{"compound": "MgAl2O4(110) [Fd-3m] with a BaTiO3(11-20) [R3m] overlayer, fit 2", "method": "ML-r2SCAN+rVV10 with HSE06 band edges", "conduction offset (film less substrate) [eV]": -3.32}
{"compound": "PtP2(100) [Pa-3] with a PtGeSe(010) [Pca2_1] overlayer", "method": "ML-r2SCAN+rVV10 with HSE06 band edges", "conduction offset (film less substrate) [eV]": -0.73}
{"compound": "I-42d CuBS2(101) on Pmc21 AlInN2(010) [wurtzite (10-10)]", "method": "ML-r2SCAN+rVV10 with HSE06 band edges", "conduction offset (film less substrate) [eV]": 1.06}
{"compound": "LaOS(111) [Cmce] with an Ag2GeS3(100) [Cmc2_1] overlayer", "method": "ML-r2SCAN+rVV10 with HSE06 band edges", "conduction offset (film less substrate) [eV]": -1.72}
{"compound": "ScAl3N4(010) [Cm] [wurtzite (11-20)] with a RbErO2(0001) [R-3m] overlayer", "method": "ML-r2SCAN+rVV10 with HSE06 band edges", "remark": "4f levels left out", "conduction offset (film less substrate) [eV]": 3.38}
{"compound": "SrN6(001) [Fddd] with a ZnSe(100) [F-43m] overlayer", "method": "ML-r2SCAN+rVV10 with HSE06 band edges", "conduction offset (film less substrate) [eV]": -0.70}
{"compound": "TlCl(100) [Pm-3m] with a Zn2V2O7(111) [C2/m] overlayer", "method": "ML-r2SCAN+rVV10 with HSE06 band edges", "conduction offset (film less substrate) [eV]": -1.33}
{"compound": "CuAlS2(101) [I-42d] with a CuAlO2(01-12) [R-3m] overlayer", "method": "ML-r2SCAN+rVV10 with HSE06 band edges", "conduction offset (film less substrate) [eV]": -0.38}